Formula & Symmetry & Case & Method & Remark & Result \\
\hline
Fe$_{4}$AlSn & F$\bar{4}$3m & - & ML-DFT-r2SCAN & - & density of electronic states at ε$_{F}$ 0.621 per eV per atom \\
LuSbO$_{4}$ & I4$_{1}$/a & V$_{\mathrm{O}}$ defect, growth conditions giving the lowest defect formation energy & ML-r2SCAN with HSE06 band edges & further charges may be stable & formation energy at the VBM for charge state +2 -3.52 eV \\
TiCoGaN & P4/nmm & - & ML-DFT-r2SCAN & - & E 211 GPa \\
Sc$_{6}$NiSb$_{2}$As$_{4}$P$_{2}$ & I4/mmm & - & ML-DFT-r2SCAN & - & bulk/shear modulus ratio 1.62 \\
Ca$_{2}$Y$_{2}$Hf$_{3}$Si$_{5}$ & P3m1 & - & ML-DFT-r2SCAN & - & smallest principal plasma frequency 1.08 eV \\
BaNi(SeO$_{4}$)$_{2}$ & R$\bar{3}$ & - & ML-r2SCAN+U & - & F$_{vib}$(50 K) 70.9 meV/atom \\
Fr$_{3}$Os$_{2}$O$_{8}$ & R$\bar{3}$m & - & ML-DFT-r2SCAN & - & bulk modulus (K) 26 GPa \\
AgMgInSe$_{3}$ & Cm & - & ML-r2SCAN+rVV10 and r2SCAN & - & magnitude of d$_{h}$ 0.49 pC/N \\
ZnFeGaO$_{4}$ & Imma & - & ML-r2SCAN+U & - & F$_{vib}$(50 K) 66.6 meV/atom \\
ZrSn$_{3}$O$_{8}$ & Pmmm & - & ML-r2SCAN shifted to the HSE06 gap & - & ideal solar cell efficiency for a 0.5 μm thick absorber with direct absorption only 0.1 % \\
La3Sc9Be6Zn2Sb4O12 & P-1 & - & ML-r2SCAN+rVV10 & - & density of electronic states at ε$_{F}$ 0.131 per eV per atom \\
YRuGe$_{2}$ & P$\bar{1}$ & neutral V$_{\mathrm{Ru}}$ defect & ML-DFT-r2SCAN & - & change in total cell magnetization due to one vacancy 0.001 Bohr magnetons \\